# Learned estimates of DFT results for materials that may not exist (not first-principles results)

Calculations on monoclinic Na3GaReH13 (space group P2_1, monoclinic) with ML-r²SCAN (remark: without LO-TO splitting) yield a highest zone-center phonon of 2231 cm-1.
With ML-r²SCANh, we obtain for ZrYO5 (space group C2/c) (remark: without LO-TO splitting) a highest zone-center phonon of 1026 cm-1.
Calculations on SrNi5Ge2 (space group Immm) with ML-r²SCAN (remark: without LO-TO splitting) yield a highest zone-center phonon of 292 cm-1.
With ML-r²SCAN, we obtain for orthorhombic Ba3Na2Mn3AgPS13 (space group Pmn2_1, orthorhombic) (remark: without LO-TO splitting) a highest zone-center phonon of 518 cm-1.
Calculations on tetragonal SnHf2As4 (space group P-42m, tetragonal) with ML-r²SCAN (remark: without LO-TO splitting) yield a highest zone-center phonon of 224 cm-1.
Calculations on Al3BC3 (space group P63cm) with ML-r²SCAN (remark: without LO-TO splitting) yield a highest zone-center phonon of 1622 cm-1.
With ML-r²SCAN, we obtain for monoclinic CaSnGe2O7 (space group C2, monoclinic) (remark: without LO-TO splitting) a highest zone-center phonon of 889 cm-1.
Calculations on rhombohedral Sb2Te2Se (space group R-3m, rhombohedral) with ML-r²SCAN (remark: without LO-TO splitting) yield a highest zone-center phonon of 180 cm-1.
With ML-r²SCANh, we obtain for tetragonal CaBaSi2P4 (space group I-4, tetragonal) (remark: without LO-TO splitting) a highest zone-center phonon of 502 cm-1.
Calculations on monoclinic strontium pentafluoroaluminate (space group C2/c, monoclinic) with ML-r²SCAN+U (remark: without LO-TO splitting) yield a highest zone-center phonon of 680 cm-1.
Calculations on monoclinic lanthanum dioxide carbonate (space group C2/c, monoclinic) with ML-r²SCAN (remark: without LO-TO splitting) yield a highest zone-center phonon of 1552 cm-1.
Calculations on monoclinic CdAu2F12 (space group C2/c, monoclinic) with ML-r²SCAN (remark: without LO-TO splitting) yield a highest zone-center phonon of 676 cm-1.
Calculations on monoclinic AgSeS2O8 (space group C2/m, monoclinic) with ML-r²SCAN+rVV10 (remark: without LO-TO splitting) yield a highest zone-center phonon of 1278 cm-1.
With ML-r²SCAN0, we obtain for γ-lead tetragermanate (remark: without LO-TO splitting) a highest zone-center phonon of 959 cm-1.
With ML-r²SCAN+U, we obtain for trigonal BaZnVF6 (space group P-31c, trigonal) (remark: without LO-TO splitting) a highest zone-center phonon of 470 cm-1.
With ML-r²SCANh, we obtain for monoclinic SrZn4Ti5As10 (space group C2, monoclinic) (remark: without LO-TO splitting) a highest zone-center phonon of 329 cm-1.
Calculations on CdTe (space group P63mc) with ML-r²SCAN+rVV10 (remark: without LO-TO splitting) yield a highest zone-center phonon of 150 cm-1.
With ML-r²SCAN, we obtain for tetragonal Ba3Ti5Fe4Te4O11 (space group I4_1/amd, tetragonal) (remark: without LO-TO splitting) a highest zone-center phonon of 759 cm-1.
Calculations on rhombohedral Ba3Mo2O6N2 (space group R-3m, rhombohedral) with ML-r²SCANh (remark: without LO-TO splitting) yield a highest zone-center phonon of 1018 cm-1.
With ML-r²SCAN+rVV10, we obtain for trigonal SrCa11Sb2P6 (space group P-3m1, trigonal) (remark: without LO-TO splitting) a highest zone-center phonon of 316 cm-1.
Calculations on triclinic Nd2Cd(SO4)2(TeO3)2 (space group P-1, triclinic) with ML-r²SCAN+U (remark: without LO-TO splitting) yield a highest zone-center phonon of 1161 cm-1.
Calculations on monoclinic Sn3Ge2Te2Se3 (space group P2_1/m, monoclinic) with ML-r²SCAN+rVV10 (remark: without LO-TO splitting) yield a highest zone-center phonon of 189 cm-1.
With ML-r²SCANh, we obtain for YInO3 (space group P63cm) (remark: without LO-TO splitting) a highest zone-center phonon of 650 cm-1.
With ML-r²SCAN, we obtain for monoclinic CuZr2O2(PO4)2 (space group P2_1/c, monoclinic) (remark: without LO-TO splitting) a highest zone-center phonon of 1155 cm-1.
Calculations on monoclinic Na2MnN4 (space group C2/m, monoclinic) with ML-HSE (remark: without LO-TO splitting) yield a highest zone-center phonon of 1853 cm-1.
With ML-r²SCAN, we obtain for cubic Pt6MgO8 (space group Fm-3m, cubic) (remark: without LO-TO splitting) a highest zone-center phonon of 675 cm-1.
With ML-r²SCAN+rVV10, we obtain for orthorhombic Cs2Li2HfTe4 (space group C222, orthorhombic) (remark: without LO-TO splitting) a highest zone-center phonon of 328 cm-1.
Calculations on orthorhombic TbSBr (space group Pmmn, orthorhombic) with ML-r²SCAN+rVV10 (remark: without LO-TO splitting) yield a highest zone-center phonon of 304 cm-1.
With ML-r²SCAN, we obtain for tetragonal CdZn2Te3 (space group I4/mmm, tetragonal) (remark: without LO-TO splitting) a highest zone-center phonon of 173 cm-1.
With ML-r²SCAN, we obtain for Hf2Co (space group I4/mmm) (remark: without LO-TO splitting) a highest zone-center phonon of 196 cm-1.
With ML-r²SCAN+rVV10, we obtain for rhombohedral RbErS2 (space group R-3m, rhombohedral) (remark: without LO-TO splitting) a highest zone-center phonon of 282 cm-1.
Calculations on monoclinic LaY2GaO6 (space group Cc, monoclinic) with ML-r²SCAN (remark: without LO-TO splitting) yield a highest zone-center phonon of 670 cm-1.